Estimated by a model fitted to DFT

We ran ML-hybrid DFT (HSE06) on the Mg_In–Ti_In pair in zinc-blende InP (remark: shallow levels aren't counted) and found that its (0/-) thermodynamic transition level above the valence band edge is 1.31 eV.

We ran estimated hybrid DFT (HSE06) on the As_Ga–Sn_Ga pair in monoclinic Ga2O3 and found that its binding energy of the complex for (As_Ga–Sn_Ga) (q = +1) from As_Ga (q = 0) + Sn_Ga (q = +1) (positive = bound) is 0.05 eV.